Compound & Space group & Case & Method & Remark & Result \\
\hline
Cu3Zn3Nb3MgS10 & Cmm2, orthorhombic & - & ML-r2SCAN & - & E_f -0.9 eV/atom \\
film of cubic TiPtGe(110) on cubic ZnSe(110) & - & - & ML-r2SCAN+rVV10 with HSE06 band edges & - & valence-band edge of TiPtGe above that of ZnSe 1.3 eV \\
Hf2ScN3 & I4/mmm, tetragonal & (1 1 0) surface plane & ML-r2SCAN & - & specific surface energy 1.6 J m⁻² \\
NaSbO3/LaGaO3 heterojunction on LaScO3(001) & - & - & an ML model of a dielectric-dependent hybrid + SOC & this method failed a lab check & conduction-band edge of LaGaO3 above that of NaSbO3 3.1 eV \\